(11$\bar{2}$0)-oriented BaCaSeS surface [P6$_{3}$, #173] by ML-r2SCAN meta-GGA → valence band maximum below the vacuum level 4.43 eV
Ga4SnAs2S [I-42m], (103) surface by ML-r2SCAN+rVV10 → valence band maximum below the vacuum level 5.04 eV
LiSbTe2 [I-42d], (110) surface by ML-r2SCAN meta-GGA → valence band maximum below the vacuum level 5.17 eV
CaCu2O2 [Immm], (101) surface by ML-r2SCAN meta-GGA → valence band maximum below the vacuum level 3.97 eV
Os4ZnAl6Si [P1], (100) surface by ML-r2SCAN meta-GGA → valence band maximum below the vacuum level 4.60 eV
cadmium zinc phosphide CdZnP$_{4}$ [Cc, #9], (010) surface by ML-r2SCAN+rVV10 → valence band maximum below the vacuum level 5.12 eV
(001)-oriented Be$_{2}$OS surface [Pmmn, #59] by ML-r2SCAN meta-GGA → valence band maximum below the vacuum level 6.49 eV
CaPb31Se32 [Pm-3m], (210) surface by ML-r2SCAN+rVV10 → valence band maximum below the vacuum level 4.73 eV
lead zirconium titanium oxide Pb$_{3}$Zr$_{2}$TiO$_{9}$ [P3m1, #156], (10$\bar{1}$0) surface by ML-r2SCAN meta-GGA → valence band maximum below the vacuum level 5.74 eV
C4H10ClNO [P-1], (100) surface by ML-r2SCAN meta-GGA → valence band maximum below the vacuum level 6.23 eV
magnesium gallium tin arsenide MgGa$_{2}$SnAs$_{4}$ [I$\bar{4}$2m, #121], (102) surface by ML-r2SCAN+rVV10 → valence band maximum below the vacuum level 5.23 eV
silver tantalum nitride AgTaN$_{2}$ [I$\bar{4}$2d, #122], (110) surface by ML-r2SCAN meta-GGA → valence band maximum below the vacuum level 4.95 eV
(101)-oriented MgCdBe(SO$_{4}$)F$_{4}$ surface [Pmma, #51] by ML-r2SCAN meta-GGA → valence band maximum below the vacuum level 7.78 eV
Be4TeS3 [I-42m], (102) surface by ML-r2SCAN meta-GGA → valence band maximum below the vacuum level 6.23 eV
(102)-oriented AgBBr$_{4}$ surface [I$\bar{4}$, #82] by ML-r2SCAN+D4 → valence band maximum below the vacuum level 6.82 eV
magnesium copper oxide MgCu$_{2}$O$_{2}$ [I4$_{1}$/amd, #141], (100) surface by ML-r2SCAN+rVV10 → valence band maximum below the vacuum level 4.26 eV